Estimated by a model fitted to DFT

- GeO₂(110) (rutile type)/AgMg(110) interface: estimated r²SCAN+rVV10 (remark: this method failed a lab check: a work of adhesion's change between two substrates) ideal work of separation (W_sep) 1.57 J m⁻²
- MoSi₂(101) on La₂O₂Te(101): estimated r²SCAN+rVV10 (remark: this method failed a lab check: work of separation) separation work 0.74 J m⁻²
- Pm-3m TbHg(110) on P-6m2 WC(11-20): estimated r²SCAN+rVV10 separation work 3.39 J m⁻²
- VP(10-10) on NbC(100): estimated r²SCAN+rVV10 separation work 2.32 J m⁻²
- Pa-3 PdAs2(100) on P63/mmc Dy(0001): estimated r²SCAN+rVV10 separation work 3.11 J m⁻²
- δ-MoN-structured MoN(0001)/Ga(010) interface: estimated r²SCAN+rVV10 (remark: this method has passed no lab check, and failed one on pairs that react) ideal work of separation (W_sep) 2.15 J m⁻²
- P63/mmc YSF(10-10) on Fm-3m LiBr(110): estimated r²SCAN+rVV10 separation work 0.44 J m⁻²
- zircon-structured YPO₄(100)/Au(001) interface: estimated r²SCAN+rVV10 (remark: this method failed a lab check: a work of adhesion's change between two substrates) ideal work of separation (W_sep) 0.67 J m⁻²
- rutile-structured OsO₂(101)/La(111) interface: estimated r²SCAN+rVV10 (remark: this method has passed no lab check, and failed one on pairs that react) ideal work of separation (W_sep) 4.38 J m⁻²
- Ho(0001) on InNbO₄(010): estimated r²SCAN+rVV10 (remark: this method failed a lab check: work of separation) separation work 3 J m⁻²
- KH(100) on Ta₃N₅(001): estimated r²SCAN+rVV10 separation work 1.18 J m⁻²
- SnF₃(110) on SrBiO₃(010): estimated r²SCAN+rVV10 separation work 1.76 J m⁻²
- Ca-ended orthorhombic perovskite-structured CaZrO₃(010)/Cr(110) interface: estimated r²SCAN+rVV10 (remark: this method failed a lab check: a work of adhesion's change between two substrates) ideal work of separation (W_sep) 1.3 J m⁻²
- Pbcn W2C(010) on R3m NiS(02-21): estimated r²SCAN+rVV10 separation work 3.35 J m⁻²
- ScPO₄(110) on BaSnO₃(100): estimated r²SCAN+rVV10 separation work 0.99 J m⁻²
- Pd₁₃Te₃(111) on PtSn₂(111): estimated r²SCAN+rVV10 separation work 2.59 J m⁻²
- NdGa₂(10-11) on Pt₂Si(101): estimated r²SCAN+rVV10 separation work 2.78 J m⁻²
- PrMg₂(111) on A15 W(111): estimated r²SCAN+rVV10 separation work 3.53 J m⁻²